1. a-Ba0.82B0.18O0.13N0.64: ML-r2SCAN+rVV10 (remark: a learned potential made the glass) density 5.03 g/cm³
2. NaSbO3/PbHf0.5Ti0.5O3 on PrScO3(001): an ML model of a dielectric-dependent hybrid + spin-orbit coupling (remark: this method failed a lab check) hole barrier from the first layer into the second -1.48 eV